Approximate values from a learned model for materials that may not exist (not simulated directly).

When Al₂GaGe₃BiI₂ in No. 63 is calculated with ML-r²SCAN, the atomisation energy per atom is 3.19 eV atom⁻¹.
We ran ML-r2SCAN+U on Ba₂NiRhO₆ in No. 14 and found that its electron DOS effective mass is 6.5 m₀.
We ran ML-r²SCAN on CaInAl3 in I-4m2 and found that its percentage of solar radiation absorbed by an opaque slab is 38.8 %.
When Mg₃Ag₂O₅ in No. 71 is calculated with ML-r²SCAN, the spectral reflectance R(λ) at 650 nm is 24.3 %.